Machine-learning estimates, not calculations

## Pt5Se4 (001) with a Nb4N5 (001) overlayer
ML-predicted r²SCAN+rVV10 results
work of separation (WoS): 1.4 J/m2

## Pt(001) on RuB2(110) (ruthenium diboride structure)
ML-predicted r²SCAN+rVV10 results
remark: this method has passed no lab check, and failed one on pairs that react
interfacial cleavage energy: 4.7 J/m2

## Pa-3 PdAs2(111) on F-43m ZnTe(111)A
ML-predicted r²SCAN+rVV10 results
remark: this method failed a lab check: work of separation
work of separation (WoS): 1.1 J/m2

## P63/mmc Hf(10-10) on Fm-3m ZrC(100)
ML-predicted r²SCAN+rVV10 results
work of separation (WoS): 3.6 J/m2

## La3TaO7 (001) with an YB2 (11-20) overlayer
ML-predicted r²SCAN+rVV10 results
remark: this method failed a lab check: work of separation
work of separation (WoS): 2.8 J/m2

## AgAlO2 (10-10) with a LiPd (10-10) overlayer
ML-predicted r²SCAN+rVV10 results
remark: this method failed a lab check: work of separation
work of separation (WoS): 1.5 J/m2

## CuSe2 (010) with a Ta2C (0001) overlayer
ML-predicted r²SCAN+rVV10 results
work of separation (WoS): 3.6 J/m2

## MgBe2N2 (0001) with an Y2BiO2 (101) overlayer
ML-predicted r²SCAN+rVV10 results
remark: this method failed a lab check: work of separation
work of separation (WoS): 0.7 J/m2

## hexagonal GaN (11-20) with a ZrGe (110) overlayer
ML-predicted r²SCAN+rVV10 results
remark: this method failed a lab check: work of separation
work of separation (WoS): 1.8 J/m2

## MgRh2O4 (100) with a MnSb (10-10) overlayer
ML-predicted r²SCAN+rVV10 results
remark: this method failed a lab check: work of separation
work of separation (WoS): 3 J/m2

## Zr5Al3C (10-11) with a CuS (0001) overlayer
ML-predicted r²SCAN+rVV10 results
work of separation (WoS): 3.7 J/m2

## LaScO3 (100) with a Ga2AsP (001) [zincblende (100)] overlayer
ML-predicted r²SCAN+rVV10 results
work of separation (WoS): 1 J/m2

## P2/c ScNbO4(110) on R-3m RbLuSe2(10-14)
ML-predicted r²SCAN+rVV10 results
work of separation (WoS): 0.6 J/m2

## Cu (110) with a ZrSi2 (001) overlayer
ML-predicted r²SCAN+rVV10 results
work of separation (WoS): 3 J/m2

## Zr(0001) on Ta2O5(100) (B-type pentoxide structure)
ML-predicted r²SCAN+rVV10 results
remark: this method failed a lab check: a work of adhesion's change between two substrates
interfacial cleavage energy: 3.1 J/m2

## ZnTe (111)A with a FeNi3 (111) overlayer
ML-predicted r²SCAN+rVV10 results
remark: this method failed a lab check: work of separation
work of separation (WoS): 1.6 J/m2

## I41md NbP(103) on I4/mmm Dy2O2Te(101)
ML-predicted r²SCAN+rVV10 results
remark: this method failed a lab check: work of separation
work of separation (WoS): 1.1 J/m2

## TaN (10-10) [P-6m2] with a PtSi (100) overlayer
ML-predicted r²SCAN+rVV10 results
work of separation (WoS): 1.9 J/m2

## Si (110) with a Ti5Se4 (100) overlayer
ML-predicted r²SCAN+rVV10 results
remark: this method failed a lab check: work of separation
work of separation (WoS): 1.4 J/m2

## Cu2ZnSnS4 (100) with an YMg (100) overlayer
ML-predicted r²SCAN+rVV10 results
remark: this method failed a lab check: work of separation
work of separation (WoS): 3.8 J/m2

## Pm-3m TbZn(110) on P63/m Nb3S4(10-10)
ML-predicted r²SCAN+rVV10 results
work of separation (WoS): 2.3 J/m2

## Cu2CdSiTe4 (001) with a ZnIn2Te4 (100) overlayer
ML-predicted r²SCAN+rVV10 results
work of separation (WoS): 0.4 J/m2

## MgO (100) with a RbCl (100) overlayer
ML-predicted r²SCAN+rVV10 results
work of separation (WoS): 0.3 J/m2

## I4/mcm Ta2Ni(101) on I4/mmm La2BiO2(103)
ML-predicted r²SCAN+rVV10 results
work of separation (WoS): 2.3 J/m2

## RbTmO2 (0001) with a Bi2Te2S (0001) overlayer
ML-predicted r²SCAN+rVV10 results
work of separation (WoS): 0.3 J/m2

## V2GaC (10-10) with a TiRu (110) overlayer
ML-predicted r²SCAN+rVV10 results
work of separation (WoS): 2.9 J/m2

## HoTl (111) with a TaB (010) overlayer
ML-predicted r²SCAN+rVV10 results
work of separation (WoS): 3.5 J/m2

## CoAl (110) with a Co2MnSi (110) overlayer
ML-predicted r²SCAN+rVV10 results
work of separation (WoS): 5.1 J/m2

## InOF (101) with a GaSb (110) overlayer
ML-predicted r²SCAN+rVV10 results
work of separation (WoS): 0.7 J/m2

## LuNiSb (110) with a RuO2 (110) overlayer
ML-predicted r²SCAN+rVV10 results
remark: this method failed a lab check: work of separation
work of separation (WoS): 2.7 J/m2

## Pm-3m ZrRu(100) on P21/m ZrTe3(001)
ML-predicted r²SCAN+rVV10 results
work of separation (WoS): 2.7 J/m2

## ZrAl3 (001) with a body-centered cubic W (111) overlayer
ML-predicted r²SCAN+rVV10 results
work of separation (WoS): 4.1 J/m2